Estimates, from a fitted model

Columns: ML-estimated bandgap [eV]; ML-estimated compression modulus [gigapascals]
Gd4Sn3O12 4.9, 180
Ba3Bi2O5.95Se0.05 2.8, 47
Fe0.97Sb1.2As0.8 0.06, 100
Ga1.45Cu0.5Se2.55 1.7, 51
CaLa1.94Nd0.06S4 2.7, 70
BaGdAgTe3 1.4, 37
rubidium hafnium chloride (Rb2HfCl6) 5.3, 15
Zn3AgPS6 2.9, 58
Sr0.98La0.02SnO3 4.4, 160
Be3Sn2SbH2I9 2.2, 15
Pb0.2Sn0.7Se0.3O0.8 1.4, 38
Ba2LaTaO6 4.5, 130
AgGa0.97Si0.03Te2 1.3, 42
Cr0.69In0.31CuO2 2.8, 150
SrLiPSe4 2.6, 29
V2MoO7 (P21/c, No. 14) 1.4, 45
Ba2Na2Ti3O9 3.6, 100
SnO0.25Se0.75 0.9, 33
Nd7Se6Cl9 2.6, 62
BiLuOSSe 0.64, 71
Bi0.97Sb0.03I3 1.8, 12
Ba2Cu2O2S2Zn 2.6, 75
KYbSiO4 4.3, 90
WRuGe (F-43m) 0.73, 230